Estimates from a network trained on simulations for real and hypothetical materials

Fe2O3 in C2/m, Ti on Fe's site by ML-hybrid DFT (HSE06) (remark: further charges may be stable) => donor level (1+/0) above Ev 2.77 eV